# A fitted model's guesses for possibly hypothetical materials

amorphous Al40P26Fe22Si12 oxide by ML-r²SCAN+rVV10 (remark: a learned potential made the glass) → density 3.02 g/cm³
melt-quenched amorphous calcium silicon niobium oxide (Si/(Ca+Si+Nb) = 0.31, Nb/(Ca+Si+Nb) = 0.07) by ML-r²SCAN+rVV10 (remark: a learned potential made the glass) → density 3.06 g/cm³
melt-quenched amorphous Ti-S-Te (29 at.% S and 20 at.% Te, balance Ti) by ML-r²SCAN+rVV10 (remark: a learned potential made the glass) → density 4.72 g/cm³
amorphous Hf55Si27Al18 oxynitride with 47% N by ML-r²SCAN+rVV10 (remark: a learned potential made the glass) → density 7.20 g/cm³
amorphous Fe64B27Mg9 by ML-r²SCAN (remark: a learned potential made the glass) → density 6.40 g/cm³
melt-quenched amorphous hafnium lutetium indium tantalum oxide (Lu/(Hf+Lu+In+Ta) = 0.15, In/(Hf+Lu+In+Ta) = 0.11, Ta/(Hf+Lu+In+Ta) = 0.05) by ML-r²SCAN+rVV10 (remark: a learned potential made the glass) → density 9.15 g/cm³
melt-quenched amorphous IGZO (Zn:In:Ga = 76:14:10) by ML-r²SCAN+rVV10 (remark: a learned potential made the glass) → density 5.74 g/cm³
melt-quenched amorphous Ga-Ge-As (40 at.% Ge and 17 at.% As, balance Ga) by ML-r²SCAN+rVV10 (remark: a learned potential made the glass) → density 5.37 g/cm³
melt-quenched amorphous silicon zirconium lithium oxide (Si0.77Zr0.15Li0.08O1.88) by ML-r²SCAN+rVV10 (remark: a learned potential made the glass) → density 2.64 g/cm³
melt-quenched amorphous silicon lithium boron oxide (Li/(Si+Li+B) = 0.27, B/(Si+Li+B) = 0.21) by ML-r²SCAN+rVV10 (remark: a learned potential made the glass) → density 2.22 g/cm³
a-Co-Ti-Al-Zr (20 at.% Ti, 19 at.% Al and 17 at.% Zr, balance Co) by ML-r²SCAN (remark: a learned potential made the glass) → density 6.44 g/cm³
melt-quenched amorphous SiSrAlON (27.3 at.% Si, 8.4 at.% Sr, 6.3 at.% Al, 29 at.% O and 29 at.% N) by ML-r²SCAN+rVV10 (remark: a learned potential made the glass) → density 3.23 g/cm³
amorphous W40Bi31Pb16Ti13 oxide by ML-r²SCAN+rVV10 (remark: a learned potential made the glass) → density 7.09 g/cm³
melt-quenched amorphous scandium titanium tantalum oxide (Ti/(Sc+Ti+Ta) = 0.25, Ta/(Sc+Ti+Ta) = 0.11) by ML-r²SCAN+rVV10 (remark: a learned potential made the glass) → density 4.54 g/cm³
melt-quenched amorphous Te-Ge-Sb (19 at.% Ge and 8 at.% Sb, balance Te) by ML-r²SCAN+rVV10 (remark: a learned potential made the glass) → density 5.55 g/cm³
melt-quenched amorphous silicon zinc boron oxide (Zn/(Si+Zn+B) = 0.37, B/(Si+Zn+B) = 0.16) by ML-r²SCAN+rVV10 (remark: a learned potential made the glass) → density 3.15 g/cm³
amorphous Hf70Zr16Si14 oxynitride with 47% N by ML-r²SCAN+rVV10 (remark: a learned potential made the glass) → density 8.46 g/cm³
amorphous Co42Hf34Pd24 oxide by ML-r²SCAN+rVV10 (remark: a learned potential made the glass) → density 7.50 g/cm³
melt-quenched amorphous aluminum germanium zinc oxide (Al0.77Ge0.13Zn0.1O1.515) by ML-r²SCAN+rVV10 (remark: a learned potential made the glass) → density 3.62 g/cm³
amorphous Sr41Al32La20Zr7 oxide by ML-r²SCAN+rVV10 (remark: a learned potential made the glass) → density 4.56 g/cm³
amorphous Mo73N13Al14 by ML-r²SCAN (remark: a learned potential made the glass) → density 8.63 g/cm³
melt-quenched amorphous zinc zirconium indium oxide (Zr/(Zn+Zr+In) = 0.21, In/(Zn+Zr+In) = 0.12) by ML-r²SCAN+rVV10 (remark: a learned potential made the glass) → density 5.72 g/cm³
melt-quenched amorphous boron titanium aluminum oxide (Ti/(B+Ti+Al) = 0.14, Al/(B+Ti+Al) = 0.13) by ML-r²SCAN+rVV10 (remark: a learned potential made the glass) → density 2.27 g/cm³
melt-quenched amorphous Te-Sb-Ga-Se (37 at.% Sb, 14 at.% Ga and 6 at.% Se, balance Te) by ML-r²SCAN+rVV10 (remark: a learned potential made the glass) → density 5.68 g/cm³
amorphous Mg37Ge34Sr18Nb11 oxide by ML-r²SCAN+rVV10 (remark: a learned potential made the glass) → density 4.18 g/cm³
amorphous Zn51Ge32Ga11Hf6 oxide by ML-r²SCAN+rVV10 (remark: a learned potential made the glass) → density 5.42 g/cm³
a-Ir4P by ML-r²SCAN (remark: a learned potential made the glass) → density 15.62 g/cm³
melt-quenched amorphous silicon indium barium oxide (In/(Si+In+Ba) = 0.23, Ba/(Si+In+Ba) = 0.21) by ML-r²SCAN+rVV10 (remark: a learned potential made the glass) → density 4.05 g/cm³
amorphous As25Ge35Se23S17 by ML-r²SCAN+rVV10 (remark: a learned potential made the glass) → density 4.33 g/cm³
melt-quenched amorphous niobium bismuth indium oxide (Bi/(Nb+Bi+In) = 0.26, In/(Nb+Bi+In) = 0.1) by ML-r²SCAN+rVV10 (remark: a learned potential made the glass) → density 5.69 g/cm³
melt-quenched amorphous zirconium strontium oxide (Sr/(Zr+Sr) = 0.28) by ML-r²SCAN+rVV10 (remark: a learned potential made the glass) → density 5.10 g/cm³
melt-quenched amorphous S-As-K (26 at.% As and 19 at.% K, balance S) by ML-r²SCAN+rVV10 (remark: a learned potential made the glass) → density 3.04 g/cm³